Neural-network predictions for materials that may not exist (not first-principles results).

Calculations on the vanadium self-interstitial in orthorhombic V2Li3K3O8 (#31) with ML-DD-RSH-CAM (remark: further charges may be stable) yield a (+1/0) thermodynamic transition level below the conduction band edge of 2.23 eV.

Calculations on Ce(001) on NaTaO3(010) (orthorhombic perovskite type) with ML-r2SCAN+rVV10 (remark: this method failed a lab check) yield a work of adhesion (lesser of the work of separation and twice the metal surface energy) of 1.11 J/m².